Neural-network predictions for possibly hypothetical materials (not simulated directly).

Q: What does ML-r2SCAN meta-GGA give for BaLa2Ge2S8 (space group Cc)?
A: The effective mass (holes) is 3.3 m₀.

Q: What does ML-HSE06+SOC give for the junction between GaAs and Al0.1875Ga0.8125As0.6875Sb0.3125 grown on GaAs(001) (remark: this method failed a lab check)?
A: The conduction band offset (second layer relative to the first layer) is 0.23 eV.

Q: What does ML-HSE06 hybrid DFT give for an Ag monovacancy in AgCuHgSiS4 (space group I-4, tetragonal) (remark: further charges may be stable)?
A: The acceptor level (0/-1) above Ev is 0.05 eV.

Task: estimate the ML-r²SCAN+rVV10 with HSE06 band edges result for Fm-3m TiC(100) on P-3m1 MgI2(0001) (remark: this method failed a lab check).
Answer: barrier height ΦBn 1.67 eV

Task: estimate the ML-r²SCAN with HSE06 band edges result for Ga on Sn's site in Be2SnGeSb4 (space group I-4) (remark: further charges may be stable).
Answer: donor level (+1/0) above Ev 0.01 eV

Task: estimate the ML-r²SCAN+rVV10 result for the rubidium silver yttrium bromide RbAgYBr5 (space group C2/c, monoclinic).
Answer: effective mass (holes) 2.66 m₀

Task: estimate the ML-r2SCAN meta-GGA result for Au4Si2SeS5 (space group P1, triclinic).
Answer: B0 18.1 GPa

Q: What does ML-r²SCAN+U+rVV10 give for the (012) surface of magnesium cobalt aluminum oxide Mg14CoAlO16 (space group Pmmm, orthorhombic)?
A: The γ_surf is 1.45 J/m2.

Q: What does ML-r2SCAN meta-GGA give for the ordered In0.2Al0.8Sb(510) surface (space group Cmc2_1, orthorhombic)?
A: The γ_surf is 0.54 J/m2.

Q: What does ML-r²SCAN+rVV10 give for monolayer HfSe2 on TaN(100)?
A: The Wad (unrelaxed) is 1.52 J/m2.

Task: estimate the ML-r2SCAN meta-GGA result for NaCaMgCN3 (space group C2/m, monoclinic).
Answer: static dielectric constant κ 11.8

Q: What does ML-DFT (PBEsol) give for the (100) surface of LiCaAs (space group Pnma)?
A: The ionization energy is 2.37 eV.

Task: estimate the ML-r²SCAN+U result for KCr(PO4)F (space group Pna2_1, orthorhombic).
Answer: average electron effective mass 4.6 m₀

Q: What does ML-r²SCAN+rVV10 give for SiSeO (space group Cmmm, orthorhombic)?
A: The effective mass (holes) is 0.93 m₀.

Task: estimate the ML-HSE06 hybrid DFT result for the barium chromium platinum oxide Ba12CrPt3O28 (space group P1, triclinic).
Answer: estimated energy gap 0.91 eV

Task: estimate the ML-r²SCAN with HSE06 band edges result for a Zn monovacancy in Zn2SiO4 (space group I-42d, tetragonal) (in the growth limit that most favours this defect) (remark: further charges may be stable).
Answer: defect formation energy at mid-gap 3.29 eV

Task: estimate the ML-r²SCAN+rVV10 result for RbTiNbCuTe6 (space group P-3m1, trigonal).
Answer: B0 26.4 GPa

Task: estimate the ML-r²SCAN with HSE06 band edges result for a Sn-on-Ga substitution in scandium gallium oxide ScGa3O6 (space group P-1, triclinic) (remark: further charges may be stable).
Answer: donor level (+1/0) above Ev 4.49 eV

Q: What does ML-r²SCAN+rVV10 with HSE06 band edges give for Os(0001)/Li2O(110)?
A: The barrier height ΦBn is 3.74 eV.

Q: What does ML-r²SCAN+rVV10 give for the (103) surface of hafnium silicide Hf2Si (space group I4/mcm, tetragonal)?
A: The WF is 3.84 eV.

Task: estimate the ML-r²SCAN+rVV10 result for Ge2Se5S3 (space group R3).
Answer: G 7.6 GPa

Task: estimate the ML-HSE06+SOC result for GaP/GaAs on GaAs(001) (remark: this method failed a lab check).
Answer: valence band offset (first layer relative to the second layer) -0.28 eV

Task: estimate the ML-r²SCAN+rVV10 result for RuAl(110)/TiSi-terminated Ti5Si3(0001) (remark: this method failed a lab check).
Answer: separation work 3.99 J/m2

Task: estimate the ML-r²SCAN+rVV10 result for the (01-12) surface of lithium magnesium hydride LiMgH3 (space group R3c, rhombohedral).
Answer: ionization energy 5.54 eV

Q: What does ML-r2SCAN meta-GGA give for Na5Ce3Se8 (space group R-3m)?
A: The room-temperature resistivity is 154 μΩ cm.

Q: What does ML-r²SCAN with HSE06 band edges give for an Y interstitial in yttrium tantalum oxide YTaO4 (space group I4_1/a, tetragonal) (in the growth limit that most favours this defect) (remark: further charges may be stable)?
A: The defect formation energy at mid-gap is 3.08 eV.

Q: What does ML-HSE06 hybrid DFT give for a Mg-on-Sc substitution in yttrium scandium oxide YScO3 (space group Pnma, orthorhombic) (remark: further charges may be stable)?
A: The acceptor level (0/-1) above Ev is 0.50 eV.

Task: estimate the ML-HSE06 hybrid DFT result for LiCdSbZrO6 (space group Pc).
Answer: static dielectric constant κ 22.6

Q: What does ML-r2SCAN meta-GGA give for intermetallic LiRu4RhPt2 (space group P-3m1, trigonal)?
A: The B0 is 227 GPa.

Q: What does ML-r²SCAN with HSE06's shift give for amorphous Si0.47La0.45Al0.08O1.036N0.466 (remark: a learned potential made the glass; this method failed a lab check)?
A: The estimated Tauc-plot optical bandgap is 4.31 eV.

Task: estimate the ML-r2SCAN meta-GGA result for Ir at infinite dilution in bcc La.
Answer: heat of solution ΔH_sol from the pure element -0.91 eV

Task: estimate the ML-r²SCAN+rVV10 result for amorphous (SiO2)0.93(Ta2O5)0.07 (remark: a learned potential made the glass).
Answer: elastic modulus 67 GPa